* (10-10) hexagonal NaCoO₂ surface (space group P6₃/mmc, No. 194), from the bulk band edges: ML-r2SCAN+U VBM depth below vacuum 4.64 eV
* (101) orthorhombic Ho(TeO₃)Br surface (space group Pnma, No. 62), from the bulk band edges: ML-r²SCAN (remark: 4f levels left out) VBM depth below vacuum 7.50 eV
* (011) orthorhombic V(AsO₄)F surface (space group P2₁2₁2₁, No. 19), from the bulk band edges: ML-HSE VBM depth below vacuum 9.29 eV
* (010) monoclinic CsZn₄(BO₃)₃ surface (space group P2/c, No. 13), from the bulk band edges: ML-HSE VBM depth below vacuum 7.29 eV